Q: What does ML-r²SCAN+rVV10 give for amorphous Fe65Al23B12 oxynitride with 50% N (remark: a learned potential made the glass)?
A: The mean coordination of the cations is 4.3.